Machine-learning estimates, not calculations

According to ML-DFT (r2SCAN), interstitial Cl (Cl_i) diffusion in zinc-blende indium(III) phosphide (q=+3) has a migration barrier of 1.67 eV.
At the estimated hybrid DFT (HSE06) level, Co on Si's site next to Pd on Si's site in 4H-SiC (P63mc) shows a binding energy (positive if they attract) (Co_Si(0) + Pd_Si(0) → Co_Si–Pd_Si(0)) of 0.51 eV.
At the ML-predicted hybrid DFT (HSE06) level, P on O's site next to W on Al's site in θ-Al2O3 (C2/m) (remark: shallow levels aren't counted) shows a transition level below conduction band (+3/+2) of 5.76 eV.
At the estimated hybrid DFT (HSE06) level, an interstitial Co atom next to a substitutional Ca impurity at the Ga site in beta-gallia shows a binding energy (positive if they attract) (between neutral defects) of 4.01 eV.
According to ML-hybrid DFT (HSE06), F on N's site next to interstitial Ga in wurtzite GaN (P63mc) has a binding energy (positive if they attract) (between neutral defects) of 1.93 eV.
According to ML-predicted hybrid DFT (HSE06), a substitutional N impurity at the O site next to a substitutional Ag impurity at the Be site in wurtzite beryllia (remark: shallow levels aren't counted) has a transition level below conduction band (+2/+1) of 8.33 eV.
According to ML-estimated DFT (r2SCAN), interstitial C (C_i) diffusion in wurtzite aluminium nitride (q=0) has a migration barrier of 1.67 eV.
According to ML-predicted DFT (r2SCAN), migration of the Cr_Co–V_Co pair in fluorite-type cobalt disilicide has a migration barrier of 2.54 eV.
According to surrogate hybrid DFT (HSE06), a substitutional Sb impurity at the Sn site next to a substitutional B impurity at the Sn site in cassiterite (stannic oxide) has a binding energy (positive if they attract) (B_Sn(+1) + Sb_Sn(+1) → B_Sn–Sb_Sn(+2)) of -0.05 eV.
At the estimated hybrid DFT (HSE06) level, a substitutional W impurity at the Zr site next to a substitutional Sc impurity at the Zr site in monoclinic zirconium oxide (P21/c) (remark: shallow levels aren't counted) shows a transition level above valence band (+2/+1) of 0.25 eV.
According to ML-predicted hybrid DFT (HSE06), Ag on In's site next to Si on In's site in bixbyite In2O3 (Ia-3) has a binding energy (positive if they attract) (Ag_In(-1) + Si_In(+1) → Ag_In–Si_In(0)) of 0.98 eV.
At the estimated hybrid DFT (HSE06) level, an interstitial K atom next to an interstitial Be atom in cubic gallium(III) arsenide shows a binding energy (positive if they attract) (Be_i(0) + K_i(+1) → Be_i–K_i(+1)) of 0.32 eV.
According to estimated hybrid DFT (HSE06), an interstitial Be atom next to a substitutional Nb impurity at the Mo site in 2H-molybdenum(IV) sulfide (P63/mmc) has a binding energy (positive if they attract) (Fermi level at mid-gap) of 0.97 eV.
According to ML-predicted DFT (r2SCAN), Te migration by the interstitial mechanism in HfSiO4 (I41/amd) (zircon-type, charge 0) has a migration barrier of 0.37 eV.
At the surrogate hybrid DFT (HSE06) level, a Zn antisite on the In site next to a substitutional Sc impurity at the In site in monoclinic indium gallium zinc oxide (InGaZnO4) (P2/m) (chemically ordered alloy) (remark: shallow levels aren't counted) shows a transition level below conduction band (0/-1) of 2.28 eV.
At the surrogate hybrid DFT (HSE06) level, a substitutional Na impurity at the Ca site next to a substitutional I impurity at the F site in α-calcium difluoride (remark: shallow levels aren't counted) shows a transition level above valence band (+2/+1) of 1.45 eV.